Estimated by a model fitted to DFT

| formula | symmetry | case | method | migration barrier [eV] |
|---|---|---|---|---|
| 3C-SiC | F-43m, No. 216 | C-vacancy-assisted migration of C-site Ni, +2 charge state | ML-predicted r2SCAN | 5.4 |
| orthorhombic Si2N2O | Cmc21, No. 36 | interstitial Zn (Zn_i) diffusion, +1 charge state | ML-predicted r2SCAN | 0.46 |
| zinc-blende ZnTe | F-43m, No. 216 | interstitial Mo (Mo_i) diffusion, neutral | ML-estimated HSE06 | 1.07 |
| zinc-blende GaSb | F-43m, No. 216 | interstitial Hf (Hf_i) diffusion, +4 charge state | surrogate r2SCAN | 1.74 |
| θ-Al2O3 | C2/m, No. 12 | interstitial Au (Au_i) diffusion, +3 charge state | ML-estimated HSE06 | 1.24 |
| tetragonal ZrO2 | P42/nmc, No. 137 | interstitial Ga (Ga_i) diffusion, +1 charge state | surrogate r2SCAN | 1.58 |
| ZnS | F-43m | Nb migration by the vacancy mechanism, zinc-blende, on Zn's site, paired with a vacancy of Zn, charge +1 | ML-predicted r2SCAN | 1.81 |
| α-quartz GeO2 | P3121, No. 152 | interstitial W (W_i) diffusion, +1 charge state | surrogate r2SCAN | 1.2 |
| MgO | Fm-3m | Ag migration by the interstitial mechanism, rock-salt, charge 0 | estimated HSE06 | 0.39 |
| diamond-cubic C | Fd-3m, No. 227 | C-vacancy-assisted migration of C-site As, +2 charge state | ML-estimated HSE06 | 8.36 |
| rhombohedral LiTaO3 | R3c, No. 161 | interstitial Sb (Sb_i) diffusion, +5 charge state | ML-predicted r2SCAN | 3.61 |
| bulk 2H-WS2 | P63/mmc, No. 194 | interstitial I (I_i) diffusion, +1 charge state | surrogate r2SCAN | 1.29 |
| bixbyite Sc2O3 | Ia-3, No. 206 | interstitial Pt (Pt_i) diffusion, neutral | ML-predicted r2SCAN | 1.55 |
| orthorhombic YF3 | Pnma, No. 62 | interstitial Sn (Sn_i) diffusion, +2 charge state | surrogate r2SCAN | 1.42 |
| SiGe | F-43m | Nb migration by the interstitial mechanism, ordered zinc-blende, charge +3 | estimated HSE06 | 1.76 |
| anatase TiO2 | I41/amd, No. 141 | interstitial H (H_i) diffusion, -1 charge state | surrogate HSE06 | 0.7 |
| ZnO | P63mc | Se migration by the interstitial mechanism, wurtzite, charge +4 | surrogate HSE06 | 1.55 |
| zinc-blende BAs | F-43m, No. 216 | interstitial Te (Te_i) diffusion, -2 charge state | surrogate r2SCAN | 1.73 |
| zircon-type ZrSiO4 | I41/amd, No. 141 | interstitial C (C_i) diffusion, +2 charge state | ML-estimated r2SCAN | 1.56 |
| cuprite Cu2O | Pn-3m, No. 224 | interstitial Au (Au_i) diffusion, -1 charge state | ML-r2SCAN | 0.52 |
| rutile SnO2 | P42/mnm, No. 136 | interstitial Re (Re_i) diffusion, +3 charge state | ML-predicted HSE06 | 1.49 |
| diamond-cubic Ge | Fd-3m, No. 227 | interstitial F (F_i) diffusion, +1 charge state | ML-estimated r2SCAN | 1.2 |
| α-quartz SiO2 | P3221, No. 154 | O-vacancy-assisted migration of O-site Br, +1 charge state | estimated r2SCAN | 4.64 |
| zinc-blende CdTe | F-43m, No. 216 | interstitial P (P_i) diffusion, -1 charge state | ML-r2SCAN | 0.77 |
| tetragonal SnO | P4/nmm, No. 129 | interstitial Nb (Nb_i) diffusion, +5 charge state | ML-HSE06 | 1.44 |
| bixbyite Y2O3 | Ia-3, No. 206 | interstitial Na (Na_i) diffusion, +1 charge state | estimated HSE06 | 1.33 |
| fcc Al | Fm-3m, No. 225 | Al-vacancy-assisted migration of Al-site Na | estimated r2SCAN | 1.01 |
| MoS2 | P63/mmc | Ru migration by the interstitial mechanism, bulk 2H, charge +2 | estimated r2SCAN | 1.42 |
| bixbyite In2O3 | Ia-3, No. 206 | O-vacancy-assisted migration of O-site Se, neutral | ML-r2SCAN | 2.84 |
| diamond-cubic Si | Fd-3m, No. 227 | interstitial Mn (Mn_i) diffusion, +3 charge state | ML-r2SCAN | 0.92 |
| GaN | P63mc | Fe migration by the vacancy mechanism, wurtzite, on Ga's site, paired with a vacancy of Ga, charge +2 | surrogate r2SCAN | 2.73 |
| β-Ga2O3 | C2/m, No. 12 | Ga-vacancy-assisted migration of Ga-site Nb, -3 charge state | surrogate r2SCAN | 2.44 |